Within ML-RPBE, the tetragonal ZnCu₄Y₄Ca (2 1 0) surface in P4/m is found to have an adsorption energy of N by RPBE of -1.77 eV.
the tetragonal Ir₁₂V₃C₃S₈ (1 1 0) surface in P4/mcc was studied in ML-RPBE, where its adsorption energy of OH by RPBE equals -0.10 eV.
Within ML-RPBE, the (201) surface of Li2Sn2Se3 in C2/m is found to have an adsorption energy of HCOO by RPBE of -0.71 eV.
the tetragonal ordered Hg₀.₅Zn₀.₅O (0 0 1) surface in I-42d was studied in an ML model of the study of adsorption in HSE06+D4 (starting from r2SCAN's structures), where its adsorption energy of H by HSE06+D4 equals -0.92 eV.
Within an ML model of the study of adsorption in HSE06+D4 (starting from r2SCAN+rVV10's structures), the monoclinic AgTe₂I (0 0 1) surface in P2₁/c is found to have an adsorption energy of CO by HSE06+D4 of -0.16 eV.
the triclinic Nb₈Ta₇C₁₆Po (0 0 1) surface in P-1 was studied in an ML model of the study of adsorption in HSE06 (starting from r2SCAN's structures), where its adsorption energy of O by HSE06 equals 0.57 eV.
Within an ML model of the study of adsorption in HSE06 (starting from r2SCAN's structures), a (10-10)-oriented surface of hexagonal NbP (niobium phosphide) in P6₃/mmc is found to have an adsorption energy of OH by HSE06 of -1.10 eV.
Within ML-DFT-r2SCAN, the (110) surface of K5S4 in I4/m is found to have an adsorption energy of H by r2SCAN of -0.29 eV.
Within an ML model of the study of adsorption in HSE06 (starting from r2SCAN's structures), the cubic Ir₆Ni₇Ge₂ (1 1 0) surface in Fd-3m is found to have an adsorption energy of HCOO by HSE06 of -1.61 eV.
Within ML-BEEF-vdW, on RPBE's structures, the hexagonal Ti₄AlAs₃ (10-10) surface in P6₃/mmc is found to have an adsorption energy of O by BEEF-vdW of -2.22 eV.
Within ML-RPBE, the monoclinic Au₃AgCa₂ (3 1 -2) surface in Cm is found to have an adsorption energy of O by RPBE of -0.03 eV.
Within ML-DFT-r2SCAN, the (31-2) surface of Al4Sn3Ru9Pt2 in C2/m is found to have an adsorption energy of NH3 by r2SCAN of -1.07 eV.
Within an ML model of the study of adsorption in HSE06 (starting from r2SCAN's structures), the monoclinic Pt₂Ga₄Zn₂Al₂Nb (1 0 1) surface in C2 is found to have an adsorption energy of O by HSE06 of -1.28 eV.
Within ML-RPBE, the tetragonal TiGaNi₂ (1 1 0) surface in P4/mmm is found to have an adsorption energy of H by RPBE of -0.56 eV.
the tetragonal MoCrZnO₆ (0 0 1) surface in P-42₁m was studied in ML-RPBE, where its adsorption energy of H by RPBE equals -1.06 eV.
Within ML-RPBE, the orthorhombic CuRhMg₃ (1 1 0) surface in Cmcm is found to have an adsorption energy of N by RPBE of 0.14 eV.
the monoclinic ZrCa₂O₃ (0 1 0) surface in C2/m was studied in ML-DFT-r2SCAN, where its adsorption energy of F by r2SCAN equals -3.14 eV.
Within ML-DFT-r2SCAN, the (104) surface of CoAl4Cu3 in P4/mmm is found to have an adsorption energy of CO by r2SCAN of -1.46 eV.
The (0001) surface of Ru5Si3 in P63/mcm was studied in ML-RPBE, where its adsorption energy of H by RPBE equals -0.44 eV.
Within ML-RPBE, the monoclinic ZrPbO₄ (1 0 0) surface in P2/c is found to have an adsorption energy of H by RPBE of -1.44 eV.
The (10-1) surface of Zn6N5 in C2/m was studied in ML-RPBE, where its adsorption energy of H by RPBE equals -0.92 eV.
Within an ML model of the study of adsorption in HSE06+D4 (starting from r2SCAN's structures), the tetragonal Mn₅YSbAs₄ (1 0 1) surface in P4₂22 is found to have an adsorption energy of H by HSE06+D4 of -0.42 eV.
Within ML-RPBE, the rhombohedral MgLi₂B₂ (10-14) surface in R-3m is found to have an adsorption energy of CO by RPBE of -0.97 eV.
the monoclinic La₆SrGeB₂O₁₈ (0 0 1) surface in P2₁ was studied in ML-RPBE, where its adsorption energy of OH by RPBE equals 1.06 eV.
Within an ML model of the study of adsorption in HSE06+D4 (starting from r2SCAN+rVV10's structures), the (010) surface of Cr4AlSnC2 in P1 is found to have an adsorption energy of CO by HSE06+D4 of -1.72 eV.
Within ML-RPBE, the tetragonal Ti₅S₄ (1 1 0) surface in I4/m is found to have an adsorption energy of H by RPBE of -0.05 eV.
The (110) surface of Cu3Sn2 in Cmcm was studied in ML-RPBE, where its adsorption energy of N by RPBE equals 1.39 eV.
the monoclinic In₃Mg₇ (2 0 -1) surface in C2/m was studied in ML-RPBE, where its adsorption energy of H by RPBE equals -0.03 eV.
Within ML-RPBE, the tetragonal Au₂Nb₅U (0 0 1) surface in P4/mmm is found to have an adsorption energy of CO by RPBE of -1.67 eV.
the orthorhombic AlLaCaO₄ (0 0 1) surface in P2₁2₁2₁ was studied in an ML model of the study of adsorption in HSE06 (starting from r2SCAN's structures), where its adsorption energy of F by HSE06 equals 0.26 eV.
Within ML-DFT-r2SCAN, the orthorhombic AgTbAs₂ (4 1 1) surface in Pnma is found to have an adsorption energy of OOH by r2SCAN of 2.33 eV.
Within an ML model of the study of adsorption in HSE06+D4 (starting from r2SCAN's structures), the rhombohedral GaHg₁₀Te₂Mo₄Se₁₆ (11-20) surface in R3m is found to have an adsorption energy of H by HSE06+D4 of -0.25 eV.